Machine-learning estimates, not calculations

Crystal; Functional; Remark; Result
hexagonal LiO(10-10)/tetragonal AuI(001) interface; surrogate r2SCAN+rVV10; -; separation work 0.28 J/m2
Pb(111)/PtCoO2(11−20); surrogate r2SCAN+rVV10; this method has passed no lab check, and failed one on pairs that react; ideal work of separation (W_sep) 1.66 J/m2
AlB2-type ThNi2(10-10)/monoclinic AlNbO4(001) interface; surrogate r2SCAN+rVV10; this method failed a lab check: work of separation; separation work 1.62 J/m2
hexagonal Ta3AlC2(0001)/rhombohedral NiS(11-20) interface; surrogate r2SCAN+rVV10; -; separation work 3.88 J/m2
antiperovskite Ti3InN(111)/α-Ti3SiC2(0001) interface; surrogate r2SCAN+rVV10; -; separation work 4.67 J/m2
orthorhombic Ni3B(010)/monoclinic TaAs2(10-1) interface; surrogate r2SCAN+rVV10; -; separation work 3.37 J/m2
413 MAX phase AlTi4N3(0001)/monoclinic SrNb2O6(010) interface; surrogate r2SCAN+rVV10; this method failed a lab check: work of separation; separation work 2.69 J/m2
AgMg(110)/TaN-terminated Ta2N(10−11); surrogate r2SCAN+rVV10; this method has passed no lab check, and failed one on pairs that react; ideal work of separation (W_sep) 2.01 J/m2